Learned estimates of DFT results for known or invented materials (not calculations)

1. BeF2(10-10) grown on ScAlN2(110) [wurtzite (10-10)]: ML-r2SCAN+rVV10 with HSE06 band edges E_v(film) - E_v(substrate) -4.94 eV
2. Cs2SnCl6(111) grown on AgAlSe2(110): ML-r2SCAN+rVV10 with HSE06 band edges E_v(film) - E_v(substrate) -2.23 eV
3. P63/mmc GaS(0001) on Fm-3m PbS(110), fit 3: ML-r2SCAN+rVV10 with HSE06 band edges E_v(film) - E_v(substrate) -1.49 eV
4. monoclinic Ga2O3(100) grown on GaP(110): ML-r2SCAN+rVV10 with HSE06 band edges E_v(film) - E_v(substrate) -2.45 eV
5. MgCl2(0001) grown on Cs2SnCl6(111): ML-r2SCAN+rVV10 with HSE06 band edges E_v(film) - E_v(substrate) -1.16 eV
6. Ca3BiN(110) grown on cubic CdS(111)A: ML-r2SCAN+rVV10 with HSE06 band edges E_v(film) - E_v(substrate) 2.33 eV
7. NdRhO3(001) grown on SrTiO3(100): ML-r2SCAN+rVV10 with HSE06 band edges (remark: 4f levels left out) E_v(film) - E_v(substrate) 1.06 eV
8. NbO2(121) grown on Rb2TeCl6(100): ML-r2SCAN+rVV10 with HSE06 band edges E_v(film) - E_v(substrate) 1.51 eV
9. Pn-3m SiC2N4(100) on Im-3 IrP3(100): ML-r2SCAN+rVV10 with HSE06 band edges E_v(film) - E_v(substrate) -2.53 eV
10. MgPdF6(01-12) grown on TlCl(110), fit 3: ML-r2SCAN+rVV10 with HSE06 band edges E_v(film) - E_v(substrate) -3.71 eV
11. TlErS2(0001) grown on SrWO4(112): ML-r2SCAN+rVV10 with HSE06 band edges (remark: 4f levels left out) E_v(film) - E_v(substrate) 4.32 eV
12. ZnSnAs2(101) grown on Mg2Sn(111): ML-r2SCAN+rVV10 with HSE06 band edges E_v(film) - E_v(substrate) -0.56 eV